At the ML-r2SCAN with HSE06 band edges level, Pr_Na in sodium tetrafluoroaluminate (NaAlF4) (space group Cmcm) (Δμ at the growth limit of lowest defect ΔHf) (remark: further charges may be stable) shows a formation energy with Fermi level in mid gap of -1.12 eV.

According to ML-r2SCAN with HSE06 band edges, H_i in Al4BaO7 (space group Pmn21) (Δμ at the growth limit of lowest defect ΔHf) (remark: further charges may be stable) has a formation energy with Fermi level in mid gap of 0.70 eV.

According to an ML model of the study of a defect (r2SCAN, against HSE06's band edges), interstitial H in AgCu2NbSe4 (space group P-42m) (remark: further charges may be stable) has a defect's formation energy in mid-gap, under the growth that favours it of 2.13 eV.

According to an ML model of the study of a defect (r2SCAN, against HSE06's band edges), Sr vacancy in SrLa2P2N6 (space group P-1) (remark: further charges may be stable) has a defect's formation energy in mid-gap, under the growth that favours it of 2.33 eV.

At the ML model of the study of a defect (r2SCAN, against HSE06's band edges) level, H_i in calcium orthogermanate (Ca2GeO4) (space group Pnma) (remark: further charges may be stable) shows a defect's formation energy in mid-gap, under the growth that favours it of 0.60 eV.

According to an ML model of the study of a defect (r2SCAN, against HSE06's band edges), Fe_In in InZn2CuS4 (space group I-42m) (remark: further charges may be stable) has a defect's formation energy in mid-gap, under the growth that favours it of 0.15 eV.

At the ML model of the study of a defect (r2SCAN, against HSE06's band edges) level, H_i in Al3Ga12BP16 (space group I-43m) (remark: further charges may be stable) shows a defect's formation energy in mid-gap, under the growth that favours it of 1.90 eV.

At the ML-r2SCAN with HSE06 band edges level, Ge_As in AlZnLi4As3 (space group Cm) (Δμ at the growth limit of lowest defect ΔHf) (remark: further charges may be stable) shows a formation energy with Fermi level in mid gap of 0.44 eV.

According to ML-r2SCAN with HSE06 band edges, Bi_Ge in Ag2Cd2GeTeSe2S2 (space group C2) (Δμ at the growth limit of lowest defect ΔHf) (remark: further charges may be stable) has a formation energy with Fermi level in mid gap of 1.25 eV.

At the ML model of the study of a defect (r2SCAN, against HSE06's band edges, with one trapped carrier's self-interaction removed) level, N_Se in ordered BeSe0.75S0.25 (space group P-43m) (remark: further charges may be stable) shows a defect's formation energy in mid-gap, under the growth that favours it of 1.11 eV.

At the ML-r2SCAN with HSE06 band edges level, V_S in Ta2ZrZnS8 (space group P2) (Δμ at the growth limit of lowest defect ΔHf) (remark: further charges may be stable) shows a formation energy with Fermi level in mid gap of 0.85 eV.

At the ML-r2SCAN with HSE06 band edges level, Pd_i in PdBaO3 (space group C2221) (Δμ at the growth limit of lowest defect ΔHf) (remark: further charges may be stable) shows a formation energy with Fermi level in mid gap of 2.60 eV.

At the ML-r2SCAN+rVV10 with HSE06 band edges level, Sr_Cd in CdSr2Se3 (space group Cc) (Δμ at the growth limit of lowest defect ΔHf) (remark: further charges may be stable) shows a formation energy with Fermi level in mid gap of 0.99 eV.

According to ML-r2SCAN with HSE06 band edges, Sn on As's site in CoAs3 (space group Im-3) (in the growth that favours it most) (remark: further charges may be stable) has a formation energy with Fermi level in mid gap of 0.01 eV.

According to ML-r2SCAN with HSE06 band edges, V_Fe in silver iron sulfide (AgFeS2) (space group I-42d) (Δμ at the growth limit of lowest defect ΔHf) (remark: further charges may be stable) has a formation energy with Fermi level in mid gap of 1.76 eV.

At the ML-r2SCAN+rVV10 with HSE06 band edges level, Sb_Si in GeSiTe3 (space group P21/c) (Δμ at the growth limit of lowest defect ΔHf) (remark: further charges may be stable) shows a formation energy with Fermi level in mid gap of 0.93 eV.

At the ML model of the study of a defect (r2SCAN+rVV10, against HSE06's band edges, with one trapped carrier's self-interaction removed) level, Bi_Te in Hg3CaTe4 (space group P-43m) (remark: further charges may be stable) shows a defect's formation energy in mid-gap, under the growth that favours it of 1.30 eV.

At the ML-r2SCAN with HSE06 band edges level, As on Br's site in AsTeO4Br (space group Cmm2) (in the growth that favours it most) (remark: further charges may be stable) shows a formation energy with Fermi level in mid gap of 2.80 eV.

According to ML-r2SCAN+rVV10 with HSE06 band edges, Se_Sn in SnZnLi2Se4 (space group I-42m) (Δμ at the growth limit of lowest defect ΔHf) (remark: further charges may be stable) has a formation energy with Fermi level in mid gap of 1.66 eV.

At the ML model of the study of a defect (r2SCAN, against HSE06's band edges) level, Mg_La in La4O4Se3 (space group Amm2) (remark: further charges may be stable) shows a defect's formation energy in mid-gap, under the growth that favours it of 1.18 eV.

According to ML-r2SCAN+rVV10 with HSE06 band edges, Ag_Al in AlAgGeSe4 (space group I-4) (Δμ at the growth limit of lowest defect ΔHf) (remark: further charges may be stable) has a formation energy with Fermi level in mid gap of 0.83 eV.

At the ML-r2SCAN with HSE06 band edges level, Ru_Nb in aluminium niobate (AlNbO4) (space group C2/m) (Δμ at the growth limit of lowest defect ΔHf) (remark: further charges may be stable) shows a formation energy with Fermi level in mid gap of 1.01 eV.

At the ML-r2SCAN with HSE06 band edges level, V_Ag in RhAgO2 (space group R-3m) (Δμ at the growth limit of lowest defect ΔHf) (remark: further charges may be stable) shows a formation energy with Fermi level in mid gap of 0.54 eV.

According to ML-r2SCAN with HSE06 band edges, V_Pb in PbCsSb (space group P63mc) (Δμ at the growth limit of lowest defect ΔHf) (remark: further charges may be stable) has a formation energy with Fermi level in mid gap of 0.67 eV.